Estimated by a model fitted to DFT

ML-predicted DFT-r2SCAN gives the Lu–vacancy pair moving on the Hf sublattice in HfO₂ (hafnium oxide) (space group P2₁/c, No. 14) (monoclinic, 5- charge state) a migration barrier of 2.93 eV.
estimated DFT-r2SCAN predicts that Se migration by the vacancy mechanism in SrTiO3 (space group I4/mcm) (tetragonal, on O's site, paired with a vacancy of O, charge +2) has a migration barrier of 1.19 eV.
estimated DFT-HSE06 gives Sᵢ diffusion in BeO (beryllium oxide) (space group P6₃mc, No. 186) (wurtzite, 2+ charge state) a migration barrier of 1.86 eV.
ML-predicted DFT-r2SCAN gives the Fe–vacancy pair moving on the Ga sublattice in GaAs (gallium arsenide) (2+ charge state) a migration barrier of 2.39 eV.
ML-predicted DFT-r2SCAN gives S migration by the interstitial mechanism in SiC (space group P63mc) (4H, charge -2) a migration barrier of 1.7 eV.
estimated DFT-r2SCAN predicts that Sᵢ diffusion in ZnTe (zinc telluride) (neutral charge state) has a migration barrier of 0.56 eV.
ML-predicted DFT-r2SCAN predicts that Hᵢ diffusion in LaAlO₃ (lanthanum aluminum oxide) (space group R3̄c, No. 167) (rhombohedral, 1+ charge state) has a migration barrier of 0.5 eV.
estimated DFT-r2SCAN predicts that W migration by the interstitial mechanism in Si (space group Fd-3m) (diamond-cubic, charge +1) has a migration barrier of 1.76 eV.